At the ML-HSEsol level, ordered In0.25Al0.75P in P-43m shows an electronic permittivity of 7.75.
At the ML-DFT (r2SCAN) level, SmBi2O4Br in P4/mmm shows an electronic permittivity of 5.40.
According to ML-r2SCAN and HSE06, ZnK2Cs4Si2O8 in P4_2/mnm has an electronic permittivity of 2.73.
At the ML-r2SCAN and r2SCAN+rVV10 level, Cd3Cs2S4 in Pm-3n shows an electronic permittivity of 4.51.
According to ML-hybrid DFT (HSE06), Sc2Zr9C6N22 in P-31m has an electronic permittivity of 5.77.
According to ML-hybrid DFT (HSE06), BaNH in Pnma has an electronic permittivity of 4.58.
At the ML-DFT (r2SCAN) level, Nb4Na2O11 in C2 shows an electronic permittivity of 5.18.
At the ML-hybrid DFT (HSE06) level, In4SrO7 in Pmn2_1 shows an electronic permittivity of 3.61.
According to ML-HSE06+D3, Al2SiS in I-42d has an electronic permittivity of 8.3.
According to ML-r2SCAN+U and HSE06, InCrB2O6 in R-3 has an electronic permittivity of 3.62.
At the ML-hybrid DFT (HSE06) level, Pb4Zr3PdO12 in R3m shows an electronic permittivity of 5.87.
At the ML-DFT (r2SCAN) level, MgTiN2 in Pna21 shows an electronic permittivity of 6.06.
According to ML-HSEsol, Ga2Sr3As4 in Pnma has an electronic permittivity of 9.3.
According to ML-r2SCAN0, TaBaF7 in P2_1/m has an electronic permittivity of 2.22.
At the ML-DFT (r2SCAN) level, La2Ta14BiBO41 in Cc shows an electronic permittivity of 4.89.
According to ML-DFT (r2SCAN), Sr3Cu6Si2PbS12 in P1 has an electronic permittivity by r2SCAN of 6.96.
At the ML-hybrid DFT (HSE06) level, Ca2Zn2CdSnS7 in P-1 shows an electronic permittivity of 5.40.
At the ML-r2SCAN+U and HSE06 level, CuAl2O4 in I-42d shows an electronic permittivity of 3.07.
At the ML-DFT (r2SCAN) level, Sc2Ca2O5 in P-3m1 shows an electronic permittivity of 3.75.
At the ML-DFT (r2SCAN) level, AlCuAg3F7 in P3 shows an electronic permittivity by r2SCAN of 3.53.
At the ML-hybrid DFT (HSE06) level, CoO2 in Pnma shows an electronic permittivity of 9.4.
According to ML-hybrid DFT (HSE06), BiBAs18S6O21 in P-1 has an electronic permittivity of 4.15.
At the ML-hybrid DFT (HSE06) level, Si3GeSe6O2 in C2 shows an electronic permittivity of 4.64.
According to ML-hybrid DFT (HSE06), LiSi3H2Se5 in P2 has an electronic permittivity of 4.76.